ML-r²SCAN+rVV10 predicts that CaSnTe₂ in Pm (remark: without LO-TO splitting) has a highest phonon wavenumber at q = 0 (without LO–TO splitting) of 172 cm-1. ML-HSE06 gives ordered Ba₀.₅Sr₀.₅O in P3₁21 (remark: without LO-TO splitting) a highest phonon wavenumber at q = 0 (without LO–TO splitting) of 488 cm-1. ML-r²SCANh predicts that BaSb₂SnO₆ in R3m (remark: without LO-TO splitting) has a highest phonon wavenumber at q = 0 (without LO–TO splitting) of 754 cm-1. ML-r²SCAN+rVV10 gives Cs₄Ca₄MgNF₁₁ in Immm (remark: without LO-TO splitting) a highest phonon wavenumber at q = 0 (without LO–TO splitting) of 529 cm-1.